Estimated by a model fitted to DFT

- I4/mmm HfH2(101) on I-42m Cu2ZnGeSe4(001): ML-estimated r2SCAN+rVV10 (remark: this method failed a lab check: work of separation) work of separation 1.1 J/m²
- P42/mbc SeO2(100) on Pnma SrCO3(100): ML-estimated r2SCAN+rVV10 work of separation 0.7 J/m²
- P4/mbm Ta3B2(100) on Pa-3 MgSe2(110): ML-estimated r2SCAN+rVV10 (remark: this method failed a lab check: work of separation) work of separation 2.8 J/m²
- Ru (0001) in contact with B<sub>2</sub>O<sub>3</sub> (01−11): ML-estimated r2SCAN+rVV10 (remark: this method failed a lab check: a work of adhesion's change between two substrates) work of separation 0.6 J/m²
- P4/nmm BiOI (001) with an I4/mmm Pa (110) overlayer: ML-estimated r2SCAN+rVV10 (remark: this method failed a lab check: work of separation) work of separation 0.9 J/m²
- La (001) in contact with BiOCl (001): ML-estimated r2SCAN+rVV10 (remark: this method failed a lab check: a work of adhesion's change between two substrates) work of separation 1 J/m²
- Fm-3m PtSn<sub>2</sub> (111) with an I4<sub>1</sub>md NbP (001) overlayer: ML-estimated r2SCAN+rVV10 work of separation 2.7 J/m²
- I-42d AgInTe<sub>2</sub> (001) with an I4/mmm Ca<sub>4</sub>P<sub>2</sub>O (001) overlayer: ML-estimated r2SCAN+rVV10 work of separation 1.1 J/m²
- Pm-3m YbPd (111) with a Pm-3m Ni<sub>3</sub>Si (100) overlayer: ML-estimated r2SCAN+rVV10 work of separation 3.3 J/m²
- I4/mmm PbF<sub>4</sub> (001) with a Pm-3m RbCaF<sub>3</sub> (100) overlayer: ML-estimated r2SCAN+rVV10 work of separation 0.5 J/m²
- Al (001) in contact with WC-terminated W<sub>2</sub>C (110): ML-estimated r2SCAN+rVV10 (remark: this method has passed no lab check, and failed one on pairs that react) work of separation 3.3 J/m²
- P-6m2 ZrTe (10-10) with a Pnma Ir<sub>2</sub>Si (001) overlayer: ML-estimated r2SCAN+rVV10 work of separation 1.5 J/m²
- P3121 IrGe4(10-11) on I-42m Cu2HgSiTe4(001): ML-estimated r2SCAN+rVV10 (remark: this method failed a lab check: work of separation) work of separation 0.8 J/m²
- I-42d CuGaSe<sub>2</sub> (101) with a Pm-3m RbAu (110) overlayer: ML-estimated r2SCAN+rVV10 work of separation 0.6 J/m²
- Im-3m Nb(111) on I4/mmm Pt2Si(100): ML-estimated r2SCAN+rVV10 work of separation 4.3 J/m²
- P4/mmm FePd (101) with an I4/mmm TiAl<sub>3</sub> (001) overlayer: ML-estimated r2SCAN+rVV10 work of separation 3.7 J/m²
- Cmcm YGe(111) on Pnma PdGe(011): ML-estimated r2SCAN+rVV10 work of separation 1.8 J/m²
- Fm-3m VN (100) with a P6<sub>3</sub>/mmc Tm (10-11) overlayer: ML-estimated r2SCAN+rVV10 work of separation 2.9 J/m²
- R3c BiFeO<sub>3</sub> (11-20) with a Cmc2<sub>1</sub> Sr<sub>2</sub>Nb<sub>2</sub>O<sub>7</sub> (010) overlayer: ML-estimated r2SCAN+rVV10 work of separation 1.2 J/m²
- Fd-3m C (111) with a P6<sub>3</sub>/mcm Hf<sub>5</sub>Si<sub>3</sub> (0001) overlayer: ML-estimated r2SCAN+rVV10 (remark: this method failed a lab check: work of separation) work of separation 4.8 J/m²
- Fm-3m ThO2(111) on I-42d CuGaSe2(101): ML-estimated r2SCAN+rVV10 work of separation 0.5 J/m²
- Ia-3 La<sub>2</sub>O<sub>3</sub> (110) with a Pbam Bi<sub>2</sub>Al<sub>4</sub>O<sub>9</sub> (100) overlayer: ML-estimated r2SCAN+rVV10 work of separation 1.2 J/m²
- F-43m AlSb (100) with a F-43m BP (100) overlayer: ML-estimated r2SCAN+rVV10 work of separation 2.6 J/m²
- F-43m InSb(110) on Pnma Ca3AsN(100): ML-estimated r2SCAN+rVV10 work of separation 1.1 J/m²